Surrogate-model predictions

TiSi2(001) (Fddd) deposited on PdTe2(0001) | estimated r2SCAN+rVV10 | ideal work of separation: 1.51 J m-2
Nb(110) on N-ended Ti3AlN(001) (antiperovskite structure) | estimated r2SCAN+rVV10 (remark: this method has passed no lab check, and failed one on pairs that react) | ideal work of separation: 3.58 J m-2
Pm-3m Ti3AlN(100) on P63/mmc AuSn(10-11) | estimated r2SCAN+rVV10 | ideal work of separation: 2.51 J m-2
InP(100) deposited on SrCuAs(10-10) | estimated r2SCAN+rVV10 | ideal work of separation: 1.35 J m-2
R-3m Ba2NF(10-14) on P-43m Cu3NbS4(100) | estimated r2SCAN+rVV10 | ideal work of separation: 1.39 J m-2
Nb3Te(111) deposited on Bi2O2Se(101) | estimated r2SCAN+rVV10 (remark: this method failed a lab check: work of separation) | ideal work of separation: 2.61 J m-2
PdCoO2(0001) deposited on ScRh3(111) | estimated r2SCAN+rVV10 | ideal work of separation: 5.03 J m-2
4H SiC(0001)A deposited on Cs2GeF6(111) | estimated r2SCAN+rVV10 | ideal work of separation: 0.66 J m-2
HgIn(01-12) deposited on PtSi(100) | estimated r2SCAN+rVV10 | ideal work of separation: 1.94 J m-2
TiTe2(0001) deposited on TiS2(0001) | estimated r2SCAN+rVV10 (remark: this method failed a lab check: work of separation) | ideal work of separation: 0.3 J m-2
In(001) deposited on TiO2(112) (I4_1/amd) | estimated r2SCAN+rVV10 (remark: this method failed a lab check: work of separation) | ideal work of separation: 0.56 J m-2
P-3m1 TiS2(0001) on I41/amd HfSiO4(100) | estimated r2SCAN+rVV10 | ideal work of separation: 0.32 J m-2